Estimated by a model fitted to DFT

Compound; Symmetry; Case; Method; Result
zinc-blende GaP; F-43m; fluorine substituting for phosphorus complexed with lithium substituting for gallium; estimated HSE06; Eb (F_P (q = +1) + Li_Ga (q = -2) -> (F_P–Li_Ga) (q = -1), > 0 is attractive) 1.93 eV
wurtzite ZnO; P63mc; iron substituting for zinc complexed with sulfur substituting for oxygen; estimated HSE06; Eb (Fe_Zn (q = +2) + S_O (q = 0) -> (Fe_Zn–S_O) (q = +2), > 0 is attractive) 0.1 eV
2H-MoS2; P63/mmc; N on S's site next to interstitial Mn; ML-predicted HSE06; Eb (EF at the CBM, > 0 is attractive) 0.93 eV
cubic ZnSe; -; carbon substituting for selenium complexed with hydrogen at an interstitial site; ML-HSE06; Eb (neutral pair from neutral constituents, > 0 is attractive) 3.5 eV
InGaZnO4; P2/m; silicon substituting for oxygen complexed with a zinc vacancy, ordered alloy structure; ML-estimated HSE06; Eb (Si_O (q = +6) + V_Zn (q = 0) -> (Si_O–V_Zn) (q = +6), > 0 is attractive) 4.99 eV
hexagonal GaN; -; cadmium substituting for gallium complexed with sodium at an interstitial site; ML-estimated HSE06; Eb (EF at the CBM, > 0 is attractive) 0.63 eV
zinc-blende BAs; -; magnesium substituting for boron complexed with nitrogen substituting for arsenic; surrogate HSE06; Eb (Mg_B (q = -1) + N_As (q = 0) -> (Mg_B–N_As) (q = -1), > 0 is attractive) 1.47 eV
diamond-cubic Ge; Fd-3m; Sb on Ge's site next to interstitial Li; estimated HSE06; Eb (Sb_Ge (q = +1) + Li_i (q = +1) + 2 e⁻ -> (Sb_Ge–Li_i) (q = 0), > 0 is attractive) -0.08 eV
cubic InP; F-43m; oxygen substituting for phosphorus complexed with a phosphorus vacancy; estimated HSE06; Eb (O_P (q = +1) + V_P (q = +1) -> (O_P–V_P) (q = +2), > 0 is attractive) 0.16 eV
HfSiO4; I41/amd; boron substituting for silicon complexed with copper at an interstitial site; ML-predicted HSE06; Eb (B_Si (q = -1) + Cu_i (q = +2) -> (B_Si–Cu_i) (q = +1), > 0 is attractive) 1.98 eV
monoclinic ZrO2; -; carbon substituting for oxygen complexed with potassium at an interstitial site; ML-estimated HSE06; Eb (EF at the CBM, > 0 is attractive) 0.51 eV
diamond cubic Si; Fd-3m; Sb on Si's site next to interstitial Cr; ML-HSE06; Eb (Sb_Si (q = +1) + Cr_i (q = +1) -> (Sb_Si–Cr_i) (q = +2), > 0 is attractive) -0.36 eV
rutile TiO2; P42/mnm; Ta on Ti's site next to interstitial K; ML-estimated HSE06; Eb (Ta_Ti (q = +1) + K_i (q = +1) -> (Ta_Ti–K_i) (q = +2), > 0 is attractive) -0.05 eV
zinc-blende ZnS; -; boron substituting for zinc complexed with yttrium substituting for zinc; ML-estimated HSE06; Eb (neutral pair from neutral constituents, > 0 is attractive) 1.19 eV
wurtzite BeO; P63mc; Cl on O's site next to F on O's site; ML-predicted HSE06; Eb (Cl_O (q = +1) + F_O (q = +1) -> (Cl_O–F_O) (q = +2), > 0 is attractive) -0.45 eV
tetragonal SrTiO3; -; lanthanum substituting for titanium complexed with tantalum substituting for titanium; estimated HSE06; Eb (La_Ti (q = -1) + Ta_Ti (q = +1) -> (La_Ti–Ta_Ti) (q = 0), > 0 is attractive) -0.1 eV
α-quartz SiO2; P3221; interstitial K next to interstitial K; surrogate HSE06; Eb (K_i (q = +1) + K_i (q = +1) -> (K_i–K_i) (q = +2), > 0 is attractive) -0.95 eV
monoclinic HfO2; P21/c; hafnium vacancy complexed with nitrogen at an interstitial site; ML-predicted HSE06; Eb (V_Hf (q = -2) + N_i (q = +1) -> (V_Hf–N_i) (q = -1), > 0 is attractive) 4.72 eV
wurtzite AlN; P63mc; lanthanum substituting for aluminum complexed with magnesium substituting for aluminum; ML-predicted HSE06; Eb (neutral pair from neutral constituents, > 0 is attractive) 0.54 eV
cubic Sc2O3; -; arsenic substituting for scandium complexed with magnesium substituting for scandium; ML-HSE06; Eb (As_Sc (q = +2) + Mg_Sc (q = 0) -> (As_Sc–Mg_Sc) (q = +2), > 0 is attractive) 0.42 eV
CuAu-type InGaAs2; -; carbon substituting for arsenic complexed with tin substituting for gallium, ordered alloy structure; ML-estimated HSE06; Eb (EF at midgap, > 0 is attractive) 0.44 eV
cubic CeO2; -; calcium substituting for cerium complexed with an oxygen vacancy; ML-predicted HSE06; Eb (Ca_Ce (q = -2) + V_O (q = +2) -> (Ca_Ce–V_O) (q = 0), > 0 is attractive) 0.98 eV
α-Al2O3; R-3c; Ti on Al's site next to interstitial C; surrogate HSE06; Eb (Ti_Al (q = 0) + C_i (q = -2) -> (Ti_Al–C_i) (q = -2), > 0 is attractive) 1.33 eV
HfZrO4; Pc; oxygen-on-hafnium antisite complexed with the zirconium self-interstitial, ordered alloy structure; ML-predicted HSE06; Eb (neutral pair from neutral constituents, > 0 is attractive) 7.31 eV
hexagonal La2O3; P-3m1; arsenic substituting for lanthanum complexed with carbon substituting for oxygen; surrogate HSE06; Eb (As_La (q = -2) + C_O (q = -2) -> (As_La–C_O) (q = -4), > 0 is attractive) 0.94 eV
bixbyite In2O3; Ia-3; sulfur substituting for oxygen complexed with silicon substituting for indium; estimated HSE06; Eb (S_O (q = +4) + Si_In (q = +1) -> (S_O–Si_In) (q = +5), > 0 is attractive) 0.49 eV
4H-SiC; P63mc; tin substituting for carbon complexed with nickel at an interstitial site; ML-predicted HSE06; Eb (neutral pair from neutral constituents, > 0 is attractive) 0.41 eV
sphalerite ZnTe; -; indium substituting for zinc complexed with carbon at an interstitial site; ML-predicted HSE06; Eb (In_Zn (q = +1) + C_i (q = -1) -> (In_Zn–C_i) (q = 0), > 0 is attractive) 0.64 eV
cubic Y2O3; Ia-3; Ba on Y's site next to C on Y's site; ML-predicted HSE06; Eb (Ba_Y (q = +1) + C_Y (q = +2) -> (Ba_Y–C_Y) (q = +3), > 0 is attractive) 1.19 eV
BN; F-43m; iron substituting for boron complexed with zinc substituting for boron; ML-HSE06; Eb (Fe_B (q = +2) + Zn_B (q = 0) -> (Fe_B–Zn_B) (q = +2), > 0 is attractive) 1.02 eV
diamond (C); -; substitutional phosphorus impurity complexed with oxygen at an interstitial site; surrogate HSE06; Eb (P_C (q = +1) + O_i (q = -2) -> (P_C–O_i) (q = -1), > 0 is attractive) 3.23 eV
cubic GaAs; -; molybdenum substituting for gallium complexed with zinc substituting for gallium; ML-predicted HSE06; Eb (Mo_Ga (q = +2) + Zn_Ga (q = -1) -> (Mo_Ga–Zn_Ga) (q = +1), > 0 is attractive) 0.55 eV